Compound, Space group, Functional, "ε″ (interband, 3 eV)"
AuGeRhSr2, P4/nmm, ML-DFT (r2SCAN), 6.6
AlCa2Zn6, P-3m1, ML-DFT (r2SCAN), 8